To the reader: each result here is what a machine-learned model estimates the named functional would give, not a calculation or measurement. Some random noise has been added.

For a single Pd interstitial at the junction of PdSn3 and Si(110) (remark: an idealized interface), the ML-r2SCAN dopant segregation energy (positive if the dopant prefers the semiconductor interior to every interface site) is about -1.6 eV.
The short answer is that the ML-r2SCAN segregation energy (minimum dopant energy over interface sites minus its energy within the semiconductor) for the Sc interstitial at the plane of contact between Y5Ge3 (Mn5Si3 type) and Si(001) (remark: an idealized interface) is -1.8 eV.
ML-r2SCAN puts the segregation energy (negative when the best interface site is more stable than a site inside the semiconductor) for an extra W atom between lattice sites located at the Si(001)/amorphous Y0.6B0.4O1.5 boundary (remark: an idealized interface; a learned potential made the glass) at 0.1 eV.
For one Ru atom in an interstitial position at the interface that Si(001) forms with amorphous Lu0.8Ti0.2O1.6 (remark: an idealized interface; a learned potential made the glass), we find the ML-r2SCAN interface segregation energy (lowest-energy interface site minus semiconductor bulk site) to be 0.1 eV.
The value we adopt for the ML-r2SCAN interfacial segregation energy (energy at the preferred interface site, taking the semiconductor interior as zero) of one Na atom in an interstitial position at an interface site in the Pd2B/Si(001) stack (remark: an idealized interface) is -1.9 eV.
At the ML-r2SCAN level, the segregation energy (minimum dopant energy over interface sites minus its energy within the semiconductor) for interstitial vanadium at the Rh/Si(111) interface (remark: an idealized interface) is about -2.1 eV.
In the case of one Al atom in an interstitial position at the boundary between Ge(110) and a film of FeGe (remark: an idealized interface), the best-site segregation energy (interface minus semiconductor interior) from ML-r2SCAN is -3.21 eV.
Our ML-r2SCAN estimate of the best-site segregation energy (interface minus semiconductor interior) for an extra Pd atom between lattice sites placed at the amorphous Y2Zr2O7-on-Si3Ge(001) interface (remark: an idealized interface; a learned potential made the glass) is -0.12 eV.
For the segregation energy per atom (most stable interface position minus a position inside the semiconductor) for Ga on the Ge sublattice at the interface of Ge(110) with an overlayer of VNi3 (remark: an idealized interface), the ML-r2SCAN value is 0.1 eV.
The short answer is that the ML-r2SCAN bulk-to-interface segregation energy for the Cl interstitial at the interface of Ge(111) with an overlayer of Pd2Ge (remark: an idealized interface) is -2.6 eV.
Modelling a substitutional Mg atom at an interface site in the CaGe/Ge(110) stack (remark: an idealized interface) with ML-r2SCAN, one finds that the segregation energy (final minus initial energy as the dopant leaves the semiconductor interior for the best interface site) is -1.4 eV.
The ML-r2SCAN segregation energy for the ErSi/SiGe(001) interface with P occupying one Si site (remark: an idealized interface) is -2.7 eV.
Based on ML-r2SCAN, the dopant segregation energy for the C49-TiSi2 (C49)/SiGe(110) interface with one Ta atom in an interstitial position (remark: an idealized interface) is estimated at about -2.1 eV.
Q: What is the ML-r2SCAN segregation energy per dopant atom for an interface between CoSi (FeSi type) and Ge(111) containing a single Zn atom replacing Ge (remark: an idealized interface)? A: about -0.80 eV.
Result for interstitial B at the buried interface of Nb3Ge-covered Ge(111) (remark: an idealized interface), ML-r2SCAN level, energy of segregation (dopant at the optimal interface site minus dopant in the semiconductor): -2.18 eV.
Question: For the vanadium interstitial located at the Si(111)/Hf3Si2 boundary (remark: an idealized interface), what is the interface segregation energy in ML-r2SCAN? Answer: -2.23 eV.
In ML-r2SCAN, the segregation energy (negative when the best interface site is more stable than a site inside the semiconductor) associated with an extra Ta atom between lattice sites at the buried interface of AuCu3 (relaxed from COD 9013496)-covered Si(001) (remark: an idealized interface) is about -2.04 eV.
Result for NiSi2 on SiGe(110) with an extra Ni atom between lattice sites at the interface (remark: an idealized interface), ML-r2SCAN level, interface segregation energy (lowest-energy interface site minus semiconductor bulk site): -1.1 eV.
